Estimates for ideal, clean interfaces

ML-r²SCAN+rVV10 gives tetragonal pentavanadium trisilicide (100) on a tantalum nitride (10-10) (P-6m2) substrate an interface separation energy of 3.75 J/m².
ML-r²SCAN+rVV10 gives hexagonal palladium monotelluride (0001) on a tetragonal lithium hydroxide (001) substrate (remark: this method failed a lab check: work of separation) an interface separation energy of 0.23 J/m².